Surrogate-model predictions

Compound & Space group & Case & Method & Remark & Result \\
\hline
cubic GaSb & - & nearest-neighbor pair of an extra, interstitial oxygen atom and titanium on the gallium site & ML-predicted HSE06 & - & binding energy with the Fermi level at the conduction band's bottom 0.3 eV \\
alpha-GaN & - & As on N's site next to Se on N's site & surrogate HSE06 & - & binding energy of the complex formed via As_N(0) + Se_N(+1) → As_N–Se_N(+1) 0 eV \\
Si2N2O & Cmc21 & complex of a Sc_Si substitution and interstitial N & estimated HSE06 & - & binding energy (positive if they attract) (Sc_Si(0) + N_i(+1) → Sc_Si–N_i(+1)) 1.67 eV \\
monoclinic ZrO2 & - & Cl_O substitutional defect adjacent to the Ba-on-Zr substitution & surrogate HSE06 & - & binding energy with pair and constituents neutral 4.01 eV \\
ZnO & P63mc & Sr migration by the vacancy mechanism, wurtzite, on Zn's site, paired with a vacancy of Zn, charge -2 & ML-r2SCAN & - & diffusion barrier 1.42 eV \\
β-Ga2O3 & - & nearest-neighbor pair of an O_i interstitial and substitutional lanthanum on the gallium sublattice & ML-HSE06 & - & defect-pair binding energy for La_Ga(0) + O_i(-2) → La_Ga–O_i(-2) 0.96 eV \\
rutile SnO2 & - & Mo on Sn's site next to Sc on Sn's site & ML-estimated HSE06 & shallow levels aren't counted & thermodynamic charge transition level (+2/+1) from the valence band 0.02 eV \\
SnO & P4/nmm & +1 state of In on interstitial sites, tetragonal & ML-predicted HSE06 & - & kinetic barrier to long-range diffusion 0.79 eV \\
SiC & P63mc & vacancy-assisted S on Si sites (with V_Si) [+2], 4H & estimated r2SCAN & - & energy barrier for diffusion (excluding formation) 5.96 eV \\
ZB GaAs & - & O at a site normally held by As next to P on the Ga sublattice & surrogate HSE06 & - & energy released by the reaction O_As(-1) + P_Ga(0) → O_As–P_Ga(-1) 1.31 eV \\
anatase TiO2 & - & Sn at a site normally held by Ti directly beside the Mg-on-Ti substitution & estimated HSE06 & - & binding energy (positive if they attract) (Fermi level at the conduction band's bottom) 0.01 eV \\
zinc(II) sulfide & F-43m, No. 216 & interstitial vanadium diffusion, zinc-blende, 1+ charge state & ML-estimated r²SCAN & - & migration barrier 0.99 eV \\
bixbyite Sc2O3 & - & extra K atom between lattice sites in the first coordination shell of a single C atom replacing Sc & estimated HSE06 & shallow levels aren't counted & (0/-2) level measured from the valence band maximum 4.42 eV \\
α-quartz SiO2 & - & Li_Si-Zr_Si complex & ML-HSE06 & shallow levels aren't counted & -2/-3 thermodynamic level (from VBM) 4.51 eV \\
LaAlO3 & - & +1 state of interstitial H, rhombohedral & surrogate r2SCAN & - & migration barrier 0.54 eV \\
HfO2 & Pca21 & Lu_Hf substitutional defect immediately neighbouring N occupying one O site & estimated HSE06 & shallow levels aren't counted & 0/-1 thermodynamic level below the CBM 3.93 eV \\